# Learned estimates of DFT results for real and hypothetical materials (not simulated directly)

crystal	symmetry	case	theory	remark	result
amorphous Nb93H7 oxide	-	-	ML-r2SCAN+rVV10	a learned potential made the glass	ΔE_form -2.79 eV per atom
Ag4(SO4)Te	P2_13, cubic	neutral Vac_{O} defect, at the O-rich extreme	ML-r²SCAN	-	energy of formation 2.44 eV
CaV4CuO12	P1, triclinic	-	ML-r²SCAN	-	hole effective mass 15.3 m_0
monolayer h-BN on CoSi2(110)	-	-	ML-r2SCAN+rVV10 with HSE06 band edges	this method failed a lab check	Ec − EF at the interface 3.56 eV
V3O2F6	P-1, triclinic	-	ML-r2SCAN+U	-	hole effective mass 7.2 m_0
InAs1−xPx (x = 0.0625)–InP heterointerface, strained to In0.9375Ga0.0625P (001)	-	-	ML-HSE06 + spin-orbit coupling	this method failed a lab check	barrier height for electrons going from the first layer to the second layer 0.44 eV
La2SiO5(−101) (X1 oxyorthosilicate structure) covered by Mo(110)	-	-	ML-r2SCAN+rVV10 with HSE06 band edges	-	Ec − EF at the interface 2.23 eV
Co4Sn11MoO16	P1, triclinic	-	ML-r²SCAN	-	shear modulus μ 23.3 GPa